Estimated by a model fitted to DFT

{"compound": "hexagonal Re (0001)/hexagonal Ru (10-11)", "method": "ML-predicted r2SCAN+rVV10", "work of interfacial separation [J m-2]": 6.17}
{"compound": "Sc (0001) on a LaAlO3 (11−20) substrate", "method": "ML-predicted r2SCAN+rVV10", "remark": "this method failed a lab check: a work of adhesion's change between two substrates", "work of separation (WoS) [J m-2]": 2.49}
{"compound": "cubic RuSi (110)/cubic Cu3NbSe4 (110)", "method": "ML-predicted r2SCAN+rVV10", "work of interfacial separation [J m-2]": 1.35}
{"compound": "cubic K2PtCl6 (111)/rhombohedral BaSiF6 (11-20)", "method": "ML-predicted r2SCAN+rVV10", "work of interfacial separation [J m-2]": 0.33}